Machine-learning estimates, not calculations

{"formula": "I4/mmm HfH2(101) on Fm-3m K2Te(110)", "xc": "estimated r2SCAN+rVV10", "remark": "this method failed a lab check: work of separation", "work per unit area to separate the interface into two free surfaces [J/m²]": 0.5}
{"formula": "SrHg (110) (Pm-3m) covered by Al (100) (Fm-3m)", "xc": "estimated r2SCAN+rVV10", "work per unit area to separate the interface into two free surfaces [J/m²]": 1.6}
{"formula": "P6/mmm ThNi2(0001) on Fm-3m Al(110)", "xc": "estimated r2SCAN+rVV10", "work per unit area to separate the interface into two free surfaces [J/m²]": 4.1}
{"formula": "Ru₅Si₃ (010) (Pbam) covered by LaH₂ (111) (Fm-3m)", "xc": "estimated r2SCAN+rVV10", "work per unit area to separate the interface into two free surfaces [J/m²]": 2.6}
{"formula": "MgV₂O₆ (001) (C2/m) covered by SiO₂ (01-11) (P3₂21)", "xc": "estimated r2SCAN+rVV10", "work per unit area to separate the interface into two free surfaces [J/m²]": 1.6}
{"formula": "P63/mmc Ta3AlC2(0001) on Pbcn CaNb2O6(010)", "xc": "estimated r2SCAN+rVV10", "remark": "this method failed a lab check: work of separation", "work per unit area to separate the interface into two free surfaces [J/m²]": 2.4}
{"formula": "SmSF (001) (P4/nmm) covered by Ni₃Sn₄ (100) (C2/m)", "xc": "estimated r2SCAN+rVV10", "remark": "this method failed a lab check: work of separation", "work per unit area to separate the interface into two free surfaces [J/m²]": 1.4}
{"formula": "TiAl (101) deposited on SiC (11−20) (4H structure)", "xc": "estimated r2SCAN+rVV10", "remark": "this method failed its lab check", "reversible work per unit area to separate the interface into two free surfaces [J/m²]": 3.6}
{"formula": "IrO₂ (110) (P4₂/mnm) covered by Cr₃Si (100) (Pm-3n)", "xc": "estimated r2SCAN+rVV10", "work per unit area to separate the interface into two free surfaces [J/m²]": 4.2}
{"formula": "P-43m Cu3NbS4(110) on Pnnm RuAs2(010)", "xc": "estimated r2SCAN+rVV10", "work per unit area to separate the interface into two free surfaces [J/m²]": 1}
{"formula": "YScO₃ (001) (Pnma) covered by CuGaSe₂ (110) (I-42d)", "xc": "estimated r2SCAN+rVV10", "work per unit area to separate the interface into two free surfaces [J/m²]": 1.3}
{"formula": "SrAgP (10-10) (P6₃/mmc) covered by Mg₃Sb₂ (10-11) (P-3m1)", "xc": "estimated r2SCAN+rVV10", "work per unit area to separate the interface into two free surfaces [J/m²]": 0.9}
{"formula": "SrPd₂ (111) (Fd-3m) covered by Ti₃Se₄ (10-10) (P6₃/m)", "xc": "estimated r2SCAN+rVV10", "work per unit area to separate the interface into two free surfaces [J/m²]": 1.7}
{"formula": "Be (0001) deposited on Ni₂B (101) (CuAl2 structure)", "xc": "estimated r2SCAN+rVV10", "remark": "this method has passed no lab check, and failed one on pairs that react", "reversible work per unit area to separate the interface into two free surfaces [J/m²]": 4.2}
{"formula": "P-43n Ag3PO4(110) on Pnma LaYO3(001)", "xc": "estimated r2SCAN+rVV10", "work per unit area to separate the interface into two free surfaces [J/m²]": 1.4}
{"formula": "BaO (100) (Fm-3m) covered by Ir (100) (Fm-3m)", "xc": "estimated r2SCAN+rVV10", "remark": "this method failed a lab check: work of separation", "work per unit area to separate the interface into two free surfaces [J/m²]": 1.3}